Properties predicted by machine learning for known or invented materials.

When LiGe [I4_1/amd] is calculated with ML-r2SCAN, the bulk modulus K is 44.7 GPa.
When Cu2Ga3In [P-4m2] is calculated with ML-r2SCAN, the bulk modulus K is 85 GPa.
When C10H12BN3O2 [Pc] is calculated with ML-r²SCAN+rVV10, the bulk modulus K is 14.3 GPa.
When TaCo4Si [C222] is calculated with ML-r2SCAN, the bulk modulus K is 224 GPa.
When Li2Nb2Rh2SbIn [P-4m2] is calculated with ML-r²SCAN+rVV10, the bulk modulus K is 160 GPa.
When CuAg6As16Au [Pnnm] is calculated with ML-r²SCAN+rVV10, the bulk modulus K is 66 GPa.
When Zr6NiGa2 [P-62m] is calculated with ML-r2SCAN, the bulk modulus K is 114 GPa.
When Mg30CoVO32 [P4/mmm] is calculated with ML-r²SCAN+U, the bulk modulus K is 169 GPa.
We ran ML-r2SCAN on PbAuF [Cmc2_1] and found that its bulk modulus K is 53 GPa.
We ran ML-r2SCAN on Mg5Zn3WSi3O17 [P1] and found that its bulk modulus K is 107 GPa.
When AgAl6 [R-3] is calculated with ML-r2SCAN, the bulk modulus K is 95 GPa.
We ran ML-r2SCAN on Ca3Pd2Sn7 [Cmmm] and found that its bulk modulus K is 60 GPa.
We ran ML-r2SCAN on Mo3Co [Cmcm] and found that its bulk modulus K is 248 GPa.
When Zr2TaN3 [P6_3/mmc] is calculated with ML-r2SCAN, the bulk modulus K is 292 GPa.
When FeCrO4 [I4_1md] is calculated with ML-r2SCAN, the bulk modulus K is 220 GPa.
We ran ML-r2SCAN on RbAc2As3H4O10 [P212121] and found that its bulk modulus K is 39.8 GPa.